# Learned estimates of DFT results for materials that may not exist (not calculations)

compound & theory & remark & metal gate effective work function [eV] \\
\hline
ZrO$_2$ covered by V$_3$Mg & ML-r²SCAN & a learned potential made the glass; this method failed a lab check & 3.62 \\